Estimates for ideal, clean interfaces

Calculations on FeAl3Si2(110) [Pbcn] on a TaB2(10-11) [P6/mmm] substrate with ML-predicted r2SCAN+rVV10 yield a work of separation per unit area of 2.6 J m-2.

With ML-predicted r2SCAN+rVV10, we obtain for LaRh2(111) [Fd-3m] on a LaNi2(111) [Fd-3m] substrate a work of separation per unit area of 3.2 J m-2.

With ML-predicted r2SCAN+rVV10, we obtain for P6/mmm SrAg5(11-21) on R3c LiNbO3(11-20) (remark: this method failed a lab check: work of separation) a work of separation per unit area of 1.1 J m-2.

Calculations on Y2C(0001) [R-3m] on a Be(0001) [P63/mmc] substrate with ML-predicted r2SCAN+rVV10 yield a work of separation per unit area of 2.9 J m-2.